Estimated by a model fitted to DFT

Formula & Functional & Remark & Interfacial work of separation [J m-2] \\
\hline
Fm-3m Pt(100) on a Pca2$_1$ ZrO$_2$(100) substrate & ML-estimated r2SCAN+rVV10 & this method failed a lab check: work of separation & 1.52 \\
Sr(111)/YOF(0001) (rhombohedral oxyfluoride type) interface & ML-estimated r2SCAN+rVV10 & this method failed a lab check: a work of adhesion's change between two substrates & 0.53 \\
Fm-3m Co(100) on R-3m Ti5Al2C3(0001) & ML-estimated r2SCAN+rVV10 & - & 4.84 \\
Fm-3m Rh(111) on a P4/mmm NbIr(101) substrate & ML-estimated r2SCAN+rVV10 & - & 5.09 \\
Fm-3m HfC(100) on a Fm-3m Co(111) substrate & ML-estimated r2SCAN+rVV10 & - & 2.94 \\
P6222 CrSi2(10-10) on P42/ncm AuBr(001) & ML-estimated r2SCAN+rVV10 & - & 1.04 \\
I4/mcm Zr$_2$Si(101) on an I-42d CuInS$_2$(103) substrate & ML-estimated r2SCAN+rVV10 & this method failed a lab check: work of separation & 2.84 \\
P-6m2 ZrTe(10-10) on a Fm-3m Cu(111) substrate & ML-estimated r2SCAN+rVV10 & - & 1.19 \\
P6$_3$/mmc Ru(10-10) on a P4/nmm LaCuOSe(100) substrate & ML-estimated r2SCAN+rVV10 & this method failed a lab check: work of separation & 2.13 \\
P4/mbm Hf$_3$Si$_2$(100) on a R3c BiFeO$_3$(11-20) substrate & ML-estimated r2SCAN+rVV10 & this method failed a lab check: work of separation & 3.75 \\
Pt3Sn(111) on BiOCl(001) (matlockite structure) & ML-estimated r2SCAN+rVV10 & this method failed a lab check: a work of adhesion's change between two substrates & 0.37 \\
R-3m Ba$_3$Nb$_2$O$_8$(0001) on a Fm-3m CaF$_2$(111) substrate & ML-estimated r2SCAN+rVV10 & - & 0.31 \\
I4/mmm VNi$_3$(101) on a Pnma GeSe(001) substrate & ML-estimated r2SCAN+rVV10 & this method failed a lab check: work of separation & 2.82 \\
Pm-3m VTc(110) on a Fd-3m LaNi$_2$(100) substrate & ML-estimated r2SCAN+rVV10 & - & 3.62 \\
R-3m PtCoO$_2$(0001) on a P-3m1 Sc$_2$C(0001) substrate & ML-estimated r2SCAN+rVV10 & - & 6.35 \\
Fm-3m Co$_2$FeSi(111) on a Fd-3m Ge(110) substrate & ML-estimated r2SCAN+rVV10 & this method failed a lab check: work of separation & 3.63 \\
I4/mcm Ta$_2$B(001) on a Fm-3m NaCl(100) substrate & ML-estimated r2SCAN+rVV10 & this method failed a lab check: work of separation & 0.42 \\
I4/m Nb5Te4(110) on P42/mnm TiO2(100) & ML-estimated r2SCAN+rVV10 & this method failed a lab check: work of separation & 0.59 \\
Fm-3m Li2O(111) on R-3 ZnSnF6(01-12) & ML-estimated r2SCAN+rVV10 & - & 0.42 \\
Fm-3m Pt(111) on a Pm-3n Mo$_3$Ge(111) substrate & ML-estimated r2SCAN+rVV10 & - & 4.97 \\
Cmcm HfSi2(010) on P42/mnm SnO2(100) & ML-estimated r2SCAN+rVV10 & this method failed a lab check: work of separation & 3.44 \\
P6/mmm YSi$_2$(10-11) on a R-3m Sb$_2$Te$_2$Se(0001) substrate & ML-estimated r2SCAN+rVV10 & this method failed a lab check: work of separation & 0.42 \\
R-3m GeSb2Te4(0001) on P63mc AlN(0001)A & ML-estimated r2SCAN+rVV10 & - & 0.34 \\
Pmn21 TaIrTe4(001) on P4/mmm TiAl(110) & ML-estimated r2SCAN+rVV10 & - & 1.13 \\
Pm-3m PaIr$_3$(100) on a P-6m2 WC(10-10) substrate & ML-estimated r2SCAN+rVV10 & - & 5.72 \\
Pm-3m NbIr$_3$(111) on a P2$_1$3 CoSi(111) substrate & ML-estimated r2SCAN+rVV10 & - & 4.44 \\
Pm-3m ScPt(111) on P-3m1 Li2CeP2(0001) & ML-estimated r2SCAN+rVV10 & this method failed a lab check: work of separation & 1.5 \\
Pa-3 PdAs2(111) on P6/mmm NdGa2(0001) & ML-estimated r2SCAN+rVV10 & - & 3.3 \\
I4/mcm Ta$_2$Si(211) on a Fm-3m NaI(100) substrate & ML-estimated r2SCAN+rVV10 & this method failed a lab check: work of separation & 0.58 \\
P4/mbm YB$_4$(001) on a Fm-3m Th(100) substrate & ML-estimated r2SCAN+rVV10 & - & 5.33 \\
Fm-3m Au(111) on a F-43m ScNiBi(110) substrate & ML-estimated r2SCAN+rVV10 & this method failed a lab check: work of separation & 2.04 \\
P4/mmm CoPt(100) on a Pnma Ru$_2$Si(010) substrate & ML-estimated r2SCAN+rVV10 & - & 4.31 \\